Calculated results with some random noise added

α-quartz SiO2 (#154), nearest-neighbor N_O–N_O pair / approximate hybrid DFT (HSE06) / E_bind (positive = bound) for Fermi level at the conduction band minimum -0.71 eV
rhombohedral perovskite LaAlO3, nearest-neighbor Mg_Al–Si_Al pair / approximate hybrid DFT (HSE06) / (+1/+2) thermodynamic transition level above the valence band edge -0.04 eV
GaN, nearest-neighbor Ca_Ga–Zn_Ga pair / approximate hybrid DFT (HSE06) / E_bind (positive = bound) for Fermi level in the middle of the gap -0.28 eV
tetragonal SnO (#129), F interstitial migration, singly negative / approximate hybrid DFT (HSE06) / migration barrier in the (0 0 1) plane 0.3 eV
rutile SnO2 (#136), nearest-neighbor Ta_Sn–V_Sn pair / approximate hybrid DFT (HSE06) (remark: the host may rearrange around Ta_Sn–v_Sn(0); Ta_Sn–v_Sn can rearrange into a lower defect; the host may rearrange around v_Sn(-1); v_Sn can rearrange into a lower defect) / E_bind (positive = bound) for (Ta_Sn–V_Sn)× formed from Ta_Sn• + V_Sn′ 1.87 eV
4H-SiC (#186), Cu interstitial migration, singly positive / approximate DFT (r2SCAN) / 3D migration barrier 1.45 eV
ordered Hf0.5Zr0.5O2 (#7), nearest-neighbor C_O–La_Hf pair, an ordered alloy / approximate hybrid DFT (HSE06) (remark: the host may rearrange around C_O–La_Hf(+5); C_O–La_Hf(+5) may not be converged) / (+1/+5) thermodynamic transition level above the valence band edge 3.06 eV
diamond cubic Si (Fd-3m), Al on Si's site next to In on Si's site / approximate hybrid DFT (HSE06) / E_bind (positive = bound) for neutral pair from neutral constituents 0.54 eV